Surrogate-model predictions

estimated r2SCAN+rVV10 predicts that cadmium silicon arsenide (110) [I-42d] on beryllium telluride (110) [F-43m] has a separation work of 1.21 J m-2.
estimated r2SCAN+rVV10 gives thallium(10-10) [P6_3/mmc] on Pd3S(001) [Cmcm] a separation work of 2.12 J m-2.
estimated r2SCAN+rVV10 gives tungsten carbide (10-11) [P-6m2] on indium(I) bromide (110) [Cmcm] (remark: this method failed a lab check: work of separation) a separation work of 1.29 J m-2.
estimated r2SCAN+rVV10 gives KTbS2(10-11) [R-3m] on krypton difluoride (101) [I4/mmm] a separation work of 0.55 J m-2.
estimated r2SCAN+rVV10 gives P63/mmc Ti3Al(0001) on Fm-3m Al(111) a separation work of 3.8 J m-2.
estimated r2SCAN+rVV10 predicts that I41/amd Mo2N(100) on Pmmn Cu3Sn(001) has a separation work of 2.6 J m-2.
estimated r2SCAN+rVV10 predicts that I4/mmm VNi3(112) on Fm-3m Pd(100) has a separation work of 4.44 J m-2.
estimated r2SCAN+rVV10 predicts that LaZn(110) [Pm-3m] on Ge2ON2(010) [Cmc2_1] (remark: this method failed a lab check: work of separation) has a separation work of 3.5 J m-2.
estimated r2SCAN+rVV10 gives tribarium silicate (112) [I4/mcm] on titanium dioxide (101) [I4_1/amd] a separation work of 0.96 J m-2.
estimated r2SCAN+rVV10 predicts that lead(001) on top of YLF(101) (remark: this method failed a lab check: a work of adhesion's change between two substrates) has an ideal work of separation (W_sep) of 0.26 J m-2.
estimated r2SCAN+rVV10 gives diplatinum silicide (112) [I4/mmm] on CaMg2As2(10-11) [P-3m1] (remark: this method failed a lab check: work of separation) a separation work of 1.38 J m-2.
estimated r2SCAN+rVV10 gives scandium trialuminide (110) [Pm-3m] on ruthenium diselenide (100) [Pa-3] (remark: this method failed a lab check: work of separation) a separation work of 1.95 J m-2.
estimated r2SCAN+rVV10 gives Im-3m Cr(100) on R-3m KDyS2(10-14) (remark: this method failed a lab check: work of separation) a separation work of 1.53 J m-2.
estimated r2SCAN+rVV10 gives SrMg2Sb2(0001) [P-3m1] on zinc selenide (110) [F-43m] a separation work of 0.65 J m-2.
estimated r2SCAN+rVV10 predicts that Hf3Ge2(111) [P4/mbm] on copper monotelluride (001) [Pmmn] has a separation work of 1.78 J m-2.
estimated r2SCAN+rVV10 gives P4/mmm Sr2Nb5O9(001) on Pm-3m MgAu(110) a separation work of 1.15 J m-2.
estimated r2SCAN+rVV10 gives sodium chloride (100) [Fm-3m] on silver copper sulfide (010) [Cmcm] a separation work of 0.25 J m-2.
estimated r2SCAN+rVV10 predicts that nickel(001) on top of lanthanum aluminate (10−10) (remark: this method failed a lab check: a work of adhesion's change between two substrates) has an ideal work of separation (W_sep) of 1.54 J m-2.
estimated r2SCAN+rVV10 gives titanium diantimonide (110) [I4/mcm] on beryllium silicon nitride (100) [Pna2_1] (remark: this method failed a lab check: work of separation) a separation work of 1.85 J m-2.
estimated r2SCAN+rVV10 predicts that Li2PdO2(001) [Immm] on Ba2Bi2O5(10-1) [P2_1/c] has a separation work of 0.73 J m-2.
estimated r2SCAN+rVV10 gives lanthanum fluorosulfide (001) [P4/nmm] on rubidium iodide (100) [Fm-3m] a separation work of 0.21 J m-2.
estimated r2SCAN+rVV10 predicts that rhodium monotelluride (10-10) [P6_3/mmc] on lead titanate (100) [P4mm] (remark: this method failed a lab check: work of separation) has a separation work of 0.46 J m-2.
estimated r2SCAN+rVV10 gives molybdenum dioxide (100) [P4_2/mnm] on nickel monosilicide (011) [Pnma] a separation work of 1.71 J m-2.
estimated r2SCAN+rVV10 predicts that strontium(0001) [P6_3/mmc] on zinc sulfide (110) [F-43m] (remark: this method failed a lab check: work of separation) has a separation work of 1.07 J m-2.
estimated r2SCAN+rVV10 predicts that Ca4Bi2O(001) [I4/mmm] on silver metasilicate (001) [P2_12_12_1] has a separation work of 1.76 J m-2.
estimated r2SCAN+rVV10 gives SrAg5(0001) [P6/mmm] on pentatantalum trisilicide (110) [I4/mcm] a separation work of 2.57 J m-2.
estimated r2SCAN+rVV10 predicts that lanthanum bismuthide (100) [Fm-3m] on silver oxide (110) [Pn-3m] (remark: this method failed a lab check: work of separation) has a separation work of 1.77 J m-2.
estimated r2SCAN+rVV10 predicts that ThRh3(100) [Pm-3m] on ScRh3(111) [Pm-3m] has a separation work of 4.24 J m-2.
estimated r2SCAN+rVV10 gives tin(100) on top of polar orthorhombic hafnia-type hafnium oxide (210) (remark: this method failed a lab check: a work of adhesion's change between two substrates) an ideal work of separation (W_sep) of 0.8 J m-2.
estimated r2SCAN+rVV10 predicts that I4/mcm Zr2Si(101) on Pnnm CaCl2(100) (remark: this method failed a lab check: work of separation) has a separation work of 0.78 J m-2.
estimated r2SCAN+rVV10 gives vanadium(100) [Im-3m] on Hf2Te(001) [C2/m] a separation work of 2.29 J m-2.
estimated r2SCAN+rVV10 gives vanadium(100) [Im-3m] on ZrRh3(100) [Pm-3m] a separation work of 5.66 J m-2.